Neural-network predictions for real and hypothetical materials (not first-principles results):

Formula & Theory & Remark & Static dielectric constant \\
\hline
non-crystalline (SiO2)0.725(Ga2O3)0.17(SnO2)0.105 & ML-r2SCAN & a learned potential made the glass & 5.8 \\
amorphous Zr62Bi38 oxide & ML-r2SCAN & a learned potential made the glass & 26 \\
non-crystalline (Ta2O5)0.415(La2O3)0.211(HfO2)0.374 & ML-r2SCAN & a learned potential made the glass & 20 \\
non-crystalline (In2O3)0.429(ZrO2)0.286(SiO2)0.286 & ML-r2SCAN & a learned potential made the glass & 15 \\
non-crystalline Si53N27O20 (ρ = 2.383 g/cm³) & ML-r2SCAN & a learned potential made the glass & 9 \\
non-crystalline Zr31Mg22Te47 & ML-r2SCAN & a learned potential made the glass & 19 \\
amorphous Te52Al19Bi15Ge14 oxide & ML-r2SCAN & a learned potential made the glass & 16 \\
non-crystalline (GeO2)0.54(TiO2)0.46 & ML-r2SCAN & a learned potential made the glass & 12 \\
amorphous Si61Sn32W7 oxide & ML-r2SCAN & a learned potential made the glass & 6.5 \\
amorphous Sc73H27 at 2.001 g/cm³ & ML-r2SCAN & a learned potential made the glass & 14 \\
amorphous Nb76In24 oxide & ML-r2SCAN & a learned potential made the glass & 21 \\
non-crystalline Si0.6Al0.4O1.137N0.442 & ML-r2SCAN & a learned potential made the glass & 6.9 \\
non-crystalline (Y2O3)0.496(SiO2)0.347(Al2O3)0.157 & ML-r2SCAN & a learned potential made the glass & 13 \\
a-Zn₀.₄₂In₀.₃₈Sn₀.₁₃Sc₀.₀₇O₁.₃₅₅ & ML-r2SCAN & a learned potential made the glass & 15 \\
non-crystalline Zr33Te22S45 & ML-r2SCAN & a learned potential made the glass & 23 \\
non-crystalline (La2O3)0.5(Y2O3)0.167(TiO2)0.333 & ML-r2SCAN & a learned potential made the glass & 24 \\